Sc3BSe6 in Pnma, (110) surface by ML-r2SCAN -> ionization energy 5.84 eV
RbAgLaBr5 in C2/c, No. 15, (510) slab by ML-r2SCAN -> ionization energy 6.48 eV
Li3YSb2 in Ia-3, (111) surface by ML-r2SCAN -> ionization energy 3.65 eV
HoGaSiTeO8 in Cm, No. 8, (11-1) slab by ML-r2SCAN+rVV10 (remark: 4f levels left out) -> ionization energy 7.11 eV